According to ML-r2SCAN+rVV10, C8H10Br2ZnN4O2 [#15] has a bulk modulus of 16.1 GPa. According to ML-DFT-r2SCAN, PuZr7N8 [#164] has a bulk modulus of 244 GPa. According to ML-r2SCAN+U, CoTiWO6 [#163] has a bulk modulus of 157 GPa. At the ML-DFT-r2SCAN level, V6GaSb [#200] shows a bulk modulus of 162 GPa.